formula; space group; system; functional; result
Ti2Ge3Si; C2221; -; ML-r2SCAN meta-GGA; cohesive energy 4.67 eV/atom
Pd4Pt7In; P-1; -; ML-r2SCAN meta-GGA; crystal density 17.1 g/cm³
PdIr5Mg6; Cc; -; ML-r2SCAN meta-GGA; absorption cross section per unit volume of a small sphere in water from 400 to 700 nm 20.7 μm²/μm³
Fr2Ni3S4; Fmmm; -; ML-r2SCAN meta-GGA; magnetic moment per atom 0.000 Bohr magnetons per atom
Mg(VO)2(PO4)2; C2/m; -; ML-r2SCAN+U; vib. free energy (600 K) 3 meV/atom
AuAsS3; P42/mnm; neutral V(S), at the S-rich extreme; ML-r2SCAN meta-GGA; change in total magnetic moment -0.01 Bohr magnetons
CaNiMnP2; Pnma; -; ML-r2SCAN meta-GGA; max. plasma freq. 2.55 eV
K2InVCl6; P-1; -; ML-r2SCAN+U+rVV10; mh* (DOS) 1.75 m0